Machine-learning estimates, not calculations

Calculations on the Sr(111)–IrO2(110) interface with estimated r2SCAN+rVV10 (remark: this method has passed no lab check, and failed one on pairs that react) yield a work of separation of 3.53 J/m².
Calculations on a film of tetragonal ZrAl3(001) on cubic PbS(100) with estimated r2SCAN+rVV10 (remark: this method failed a lab check: work of separation) yield a work of separation of 1.15 J/m².